compound  method  remark  electron barrier [eV]
hexagonal Zr(0001)/cubic Ca$_3$BiN(110) contact  ML-r²SCAN+rVV10 with HSE06 band edges  this method failed a lab check  0.47
orthorhombic Ir$_2$Si(001)/orthorhombic V$_2$MoO$_8$(010) contact  ML-r²SCAN+rVV10 with HSE06 band edges  this method failed a lab check  -0.09
B2 ErMg(100)/monoclinic ZrO$_2$(11$\bar{1}$) contact  ML-r²SCAN+rVV10 with HSE06 band edges  this method failed a lab check; 4f levels left out  0.68
tetragonal TaO$_2$(100)/rhombohedral NaBiO$_3$(0001) contact  ML-r²SCAN+rVV10 with HSE06 band edges  this method failed a lab check  -0.24